NiPtSr₂ (P2₁/m, monoclinic) by ML-r2SCAN -> C_abs/V of a small sphere in water (700–1350 nm) 7.2 μm²/μm³
Mg₆Pt₅Zr (P2/m, monoclinic) by ML-r2SCAN -> C_abs/V of a small sphere in water (700–1350 nm) 3.9 μm²/μm³